A fitted model's guesses:

compound & symmetry & method & estimated band-gap energy [eV] \\
\hline
AlTa3N6 & P21/c & ML-DFT-r2SCAN & 1.3 \\
ordered Sc2I0.875Br0.125 & C2/m & ML-DFT-r2SCAN & 0.0 \\